Surrogate-model predictions

compound & space group & system & theory & result \\
\hline
monoclinic ZrO2 & P21/c & Ge-on-Zr substitution and an interstitial Cu atom on neighbouring sites & ML-HSE06 & neutral complex dissociation energy 1.64 eV \\
3C-SiC & - & Mg in place of one Si atom beside Cd substituting for Si & ML-HSE06 & binding energy (positive if they attract) (between neutral defects) 0.37 eV \\
CaF2 & Fm-3m & first-neighbour pair formed by B at a site normally held by Ca and a single Ca vacancy & ML-estimated HSE06 & binding energy (positive if they attract) (B_Ca(-1) + v_Ca(-2) → B_Ca–v_Ca(-3)) -0.28 eV \\
wurtzite GaN & P63mc & nearest-neighbour configuration of interstitial Fe and an interstitial F atom & ML-predicted HSE06 & binding energy of the pair in charge state -1 0.47 eV \\
rutile SnO2 & P42/mnm & N on O's site next to interstitial Co & ML-estimated HSE06 & binding energy (positive if they attract) (N_O(-1) + Co_i(+1) → N_O–Co_i(0)) 0.92 eV \\
β-Ga2O3 & C2/m & substitutional S on the O site next to the B-on-Ga substitution & ML-estimated HSE06 & binding energy of the neutral pair 0.69 eV \\
diamond cubic Si & Fd-3m & nearest-neighbour pair of substitutional Ge on the Si site and the Be interstitial & ML-estimated HSE06 & binding energy (positive if they attract) (between neutral defects) 0.09 eV \\
HfZrO4 & Pc & Ca on Hf's site next to Ta on Hf's site, an ordered alloy & estimated HSE06 & binding energy (positive if they attract) (Ca_Hf(-2) + Ta_Hf(-1) → Ca_Hf–Ta_Hf(-3)) -0.21 eV \\